tetragonal Mn₃GeSe₄ (No. 121), Br dopant on a Se site (Br_Se) by ML-r2SCAN with HSE06 band edges (remark: further charges may be stable) -> (0/+1) level's depth below the conduction band minimum 0.5 eV
Ba2AgSb (Fm-3m), C on Sb's site by ML-DD-RSH-CAM (remark: further charges may be stable) -> (0/+1) level's depth below the conduction band minimum 0.4 eV
triclinic PtSi₃As₂ (No. 1), O dopant on an As site (O_As) by ML-r2SCAN with HSE06 band edges (remark: further charges may be stable) -> (0/+1) level's depth below the conduction band minimum 0.3 eV
tetragonal zinc cadmium tin arsenide (ZnCdSn₂As₄) (No. 82), Ag dopant on a Zn site (Ag_Zn) by ML-r2SCAN+rVV10 with HSE06 band edges (remark: further charges may be stable) -> (0/+1) level's depth below the conduction band minimum 0.5 eV
tetragonal cadmium silicon arsenide (No. 122), antisite As on the Si sublattice (As_Si) by ML-HSE06 hybrid DFT (remark: further charges may be stable) -> (0/+1) level's depth below the conduction band minimum 0.4 eV
Zn2BeO3 (Imm2), Al on Be's site by ML-HSE06 hybrid DFT (remark: further charges may be stable) -> (0/+1) level's depth below the conduction band minimum 0.0 eV
AuP10 (P-1), Ge on P's site by ML-r2SCAN+rVV10 with HSE06 band edges (remark: further charges may be stable) -> (0/+1) level's depth below the conduction band minimum 1.5 eV
tetragonal Li₈N₂Te (No. 109), C dopant on a N site (C_N) by ML-r2SCAN with HSE06 band edges (remark: further charges may be stable) -> (0/+1) level's depth below the conduction band minimum 2.6 eV
monoclinic lanthanum tantalate (No. 14), La interstitial (Laᵢ) by ML-r2SCAN with HSE06 band edges (remark: further charges may be stable) -> (0/+1) level's depth below the conduction band minimum 0.4 eV
monoclinic boron disulfide (No. 14), Cl dopant on a S site (Cl_S) by ML-r2SCAN+rVV10 with HSE06 band edges (remark: further charges may be stable) -> (0/+1) level's depth below the conduction band minimum 2.3 eV
cubic mercury cadmium telluride (HgCd₇Te₈) (No. 216), La dopant on a Hg site (La_Hg) by ML-HSE06 hybrid DFT (remark: further charges may be stable) -> (0/+1) level's depth below the conduction band minimum 0.0 eV
orthorhombic bismuth gold platinum selenide (BiAuPtSe₃) (No. 19), H interstitial (Hᵢ) by ML-HSE06 hybrid DFT (remark: further charges may be stable) -> (0/+1) level's depth below the conduction band minimum 0.0 eV
triclinic C₁₇H₁₂N₂O₄ (No. 2), Tm dopant on a H site (Tm_H) by ML-DD-RSH-CAM (remark: further charges may be stable; 4f levels left out) -> (0/+1) level's depth below the conduction band minimum 1.8 eV
orthorhombic magnesium dititanate (No. 63), Al dopant on a Mg site (Al_Mg) by ML-HSE06 hybrid DFT (remark: further charges may be stable) -> (0/+1) level's depth below the conduction band minimum 0.5 eV
triclinic scandium tungsten oxide (Sc₂W₂O₇) (No. 2), H interstitial (Hᵢ) by ML-DD-RSH-CAM (remark: further charges may be stable) -> (0/+1) level's depth below the conduction band minimum 1.0 eV
κ-alumina, Gd dopant on an Al site (Gd_Al) by ML-r2SCAN with HSE06 band edges (remark: further charges may be stable; 4f levels left out) -> (0/+1) level's depth below the conduction band minimum 6.0 eV
monoclinic Ba₃As₂P₄ (No. 15), P interstitial (Pᵢ) by ML-r2SCAN+rVV10 with HSE06 band edges (remark: further charges may be stable) -> (0/+1) level's depth below the conduction band minimum 0.8 eV
monoclinic tantalum oxynitride (No. 12), F dopant on an O site (F_O) by ML-DD-RSH-CAM (remark: further charges may be stable) -> (0/+1) level's depth below the conduction band minimum 0.1 eV
cubic calcium sulfide (No. 225), P dopant on a S site (P_S) by ML-HSE06 hybrid DFT (remark: further charges may be stable) -> (0/+1) level's depth below the conduction band minimum 2.9 eV
triclinic potassium aluminum arsenide (K₃AlAs₂) (No. 2), vanadium dopant on an Al site by ML-r2SCAN+rVV10 with HSE06 band edges (remark: further charges may be stable) -> (0/+1) level's depth below the conduction band minimum 0.5 eV
orthorhombic CdSiAsP (No. 24), Nb dopant on a Si site (Nb_Si) by ML-DD-RSH-CAM (remark: further charges may be stable) -> (0/+1) level's depth below the conduction band minimum 1.2 eV
tetragonal strontium orthotitanate (No. 139), Nb dopant on a Ti site (Nb_Ti) by ML-r2SCAN with HSE06 band edges (remark: further charges may be stable) -> (0/+1) level's depth below the conduction band minimum 0.0 eV
orthorhombic rubidium silver selenide (RbAgSe₄) (No. 19), La dopant on a Se site (La_Se) by ML-r2SCAN+rVV10 with HSE06 band edges (remark: further charges may be stable) -> (0/+1) level's depth below the conduction band minimum 1.0 eV
monoclinic calcium zinc oxide (Ca₅ZnO₆) (No. 12), O interstitial (Oᵢ) by ML-HSE06 hybrid DFT (remark: further charges may be stable) -> (0/+1) level's depth below the conduction band minimum 4.3 eV
ZnGeO3 (R3c), In on Zn's site by ML-HSE06 hybrid DFT (remark: further charges may be stable) -> (0/+1) level's depth below the conduction band minimum 0.0 eV
ZrSe3 (P21/m), Sb on Se's site by ML-HSE06 hybrid DFT (remark: further charges may be stable) -> (0/+1) level's depth below the conduction band minimum 0.7 eV
orthorhombic lanthanum(III) molybdate (No. 32), antisite Mo on the La sublattice (Mo_La) by ML-r2SCAN with HSE06 band edges (remark: further charges may be stable) -> (0/+1) level's depth below the conduction band minimum 1.8 eV
triclinic ZnIn₂Se₂S₂ (No. 1), vanadium dopant on a Zn site by ML-r2SCAN+rVV10 with HSE06 band edges (remark: further charges may be stable) -> (0/+1) level's depth below the conduction band minimum 0.7 eV
triclinic C₁₀H₆Br₂O₄ (No. 2), H vacancy (V_H) by ML-HSE06 hybrid DFT (remark: further charges may be stable) -> (0/+1) level's depth below the conduction band minimum 2.2 eV
orthorhombic strontium calcium oxide (Sr₂CaO₃) (No. 62), O interstitial (Oᵢ) by ML-HSE06 hybrid DFT (remark: further charges may be stable) -> (0/+1) level's depth below the conduction band minimum 4.5 eV
rhombohedral Cd₂SrTeO₆ (No. 148), O interstitial (Oᵢ) by ML-r2SCAN with HSE06 band edges (remark: further charges may be stable) -> (0/+1) level's depth below the conduction band minimum 2.4 eV
LaCrO3 (Pnma), La on Cr's site by ML-r2SCAN with HSE06 band edges (remark: further charges may be stable) -> (0/+1) level's depth below the conduction band minimum 3.8 eV